Properties predicted by machine learning (not simulated directly):

We ran ML-r2SCAN on tricalcium disilicate (P3) and found that its compression modulus is 88 GPa. When Ir(111) deposited on MoB2(01−12) (rhombohedral MoB2 type) is calculated with ML-r2SCAN+rVV10 (remark: this method failed a lab check), the ideal work of separation (W_sep) is 4.19 J m⁻². When Ba5AuP2O (R3) is calculated with ML-r2SCAN+rVV10, the enthalpy of formation is -1.42 eV atom⁻¹. When bilayer GeBi2Te4 is calculated with ML-r2SCAN+rVV10 (remark: this method failed a lab check), the interfacial work of separation is 0.314 J m⁻². We ran ML-r2SCAN on Sr2Ti2GeIr2N2 (P4/mmm) and found that its compression modulus is 126 GPa. We ran ML-r2SCAN+U on Cu3Cr2Ge3O12 (Cc) and found that its compression modulus is 178 GPa. We ran an ML model of the study of adsorption in HSE06 (starting from r2SCAN's structures) on the (0001) YMgPd4Sn2 surface (R-3m) and found that its HSE06 ΔE_ads(H) is -0.47 eV. When the (310) Ti3Al7 surface (C2/m) is calculated with ML-r2SCAN, the E_vac − E_F is 4.40 eV. When amorphous Si14.2Sn12.2In8.3O65.3 is calculated with ML-r2SCAN+rVV10 (remark: a learned potential made the glass), the formation energy per atom is -2.22 eV atom⁻¹. When KRb6Na6Cu2Ag3As6 (P-1) is calculated with ML-r2SCAN+rVV10, the CBM effective mass is 0.30 m₀. When Ba2Ti5Al4Bi4O23 (R32) is calculated with ML-r2SCAN+U and HSE06, the optical permittivity ε_opt is 4.61. When the interchange of one Ga atom and one Ge atom in CaGa3Ge (Cm) (charge: 0) is calculated with ML-r2SCAN, the antisite pair formation energy (nearby sites) is 0.06 eV. When a film of Ag3PS4(010) (Pmn2_1) on MgSiN2(100) (Pna2_1) is calculated with ML-r2SCAN+rVV10 (remark: this method failed a lab check), the separation work is 0.99 J m⁻². When amorphous Ba0.8Zr0.2O1.2 on InGaAs2 is calculated with ML-r2SCAN with hybrid band edges (remark: a learned potential made the glass; this method failed a lab check), the conduction band offset (CBO, Ba0.8Zr0.2O1.2 relative to InGaAs2) is 2.09 eV. We ran an ML model of a dielectric-dependent hybrid + SOC on the Ba0.5Pb0.5HfO3/Ca0.5Pb0.5Zr0.5Sn0.5O3 heterojunction, strained to PbSnO3 (001) (remark: this method failed a lab check) and found that its E_v(Ba0.5Pb0.5HfO3) - E_v(Ca0.5Pb0.5Zr0.5Sn0.5O3) is -0.36 eV. We ran ML-r2SCAN on BaAg8As4 (I4/m) and found that its ω_p is 2.86 eV. We ran an ML model of a dielectric-dependent hybrid + SOC on β-Al0.75In0.25GaO3/β-Al1.25In0.5Ga0.25O3 on β-Al0.5Ga1.5O3(010) (remark: this method failed a lab check) and found that its E_v(β-Al0.75In0.25GaO3) - E_v(β-Al1.25In0.5Ga0.25O3) is 0.15 eV. When H6C4N2O (Cc) is calculated with ML-r2SCAN+rVV10, the compression modulus is 15.6 GPa. We ran ML-r2SCAN+rVV10 on Fm-3m CsF(100) on Cmcm YGe3(010) (remark: this method failed a lab check) and found that its separation work is 1.04 J m⁻². We ran an ML model of a dielectric-dependent hybrid + SOC on the β-Al1.5In0.5O3/β-Ga2O3 heterojunction, strained to β-Al0.75In0.5Ga0.75O3 (010) (remark: this method failed a lab check) and found that its E_c(β-Ga2O3) - E_c(β-Al1.5In0.5O3) is -0.84 eV. When Ag3Al/amorphous ZrO2 is calculated with ML-r2SCAN (remark: a learned potential made the glass; this method failed a lab check), the effective work function (EWF) is 3.86 eV. When Cu3LaTe3 (R3c) is calculated with ML-r2SCAN+rVV10, the enthalpy of formation is -0.64 eV atom⁻¹. When TiZr2SnO8 (P2) is calculated with ML-r2SCAN, the compression modulus is 194 GPa. When perovskite rubidium copper trifluoride (I4/mcm) is calculated with ML-HSE06, the optical permittivity ε_opt is 2.39.